Approximate values from a learned model for possibly hypothetical materials:

ML-r2SCAN run on B3Pd5 (P3m1, No. 156) finished: shear modulus = 52 GPa
ML-r2SCAN run on Nd5Ru2B6 (R-3m, No. 166) finished: shear modulus = 55 GPa
ML-r2SCAN+rVV10 run on Hf3Mg35S30N8 (P2/m, No. 10) finished: shear modulus = 59 GPa
ML-r2SCAN run on Y2NiRh2Si3 (Amm2, No. 38) finished: shear modulus = 83 GPa
ML-r2SCAN run on Ru15PtP24 (P3m1, No. 156) finished: shear modulus = 134 GPa
ML-r2SCAN run on Sr2PdAl3 (R-3m) finished: shear modulus = 36.9 GPa
ML-r2SCAN run on Ba3Sr3Pd4O14 (Cmm2, No. 35) finished: shear modulus = 49 GPa
ML-r2SCAN+rVV10 run on NiCuSi2 (P-3m1, No. 164) finished: shear modulus = 66 GPa
ML-r2SCAN run on Sn3Sb4O9 (R3, No. 146) finished: shear modulus = 10.4 GPa
ML-r2SCAN run on La2GeS5 (Pbam, No. 55) finished: shear modulus = 39.1 GPa
ML-r2SCAN run on La2PdGa10 (I4/mmm, No. 139) finished: shear modulus = 36.0 GPa
ML-r2SCAN run on La4Mg3Ga (Pmmn, No. 59) finished: shear modulus = 18.9 GPa
ML-r2SCAN run on Pd4Pt3Si2 (P-1, No. 2) finished: shear modulus = 43.8 GPa
ML-r2SCAN run on Sn2GeOsS4 (P1, No. 1) finished: shear modulus = 45.7 GPa
ML-r2SCAN run on SAg2Cd (Fm-3m, No. 225) finished: shear modulus = 14.4 GPa
ML-r2SCAN+rVV10 run on CsBe2Br5 (C2, No. 5) finished: shear modulus = 7.0 GPa
ML-r2SCAN run on Ca2TaPt3Si4 (P-4m2, No. 115) finished: shear modulus = 45.3 GPa
ML-r2SCAN run on Sc2O2Se (P-3m1, No. 164) finished: shear modulus = 77 GPa
ML-r2SCAN+U run on BaV2O5 (P212121, No. 19) finished: shear modulus = 34.5 GPa
ML-r2SCAN run on DyClF2 (Cmcm, No. 63) finished: shear modulus = 39.4 GPa
ML-r2SCAN run on La4Si4O13 (P-1, No. 2) finished: shear modulus = 44.9 GPa
ML-r2SCAN run on U2Co2Hf (Immm) finished: shear modulus = 39.5 GPa
ML-r2SCAN run on Zr4Ir7Ga6 (P-6m2, No. 187) finished: shear modulus = 77 GPa
ML-r2SCAN run on Er2Ru3Ge5 (Ibam, No. 72) finished: shear modulus = 76 GPa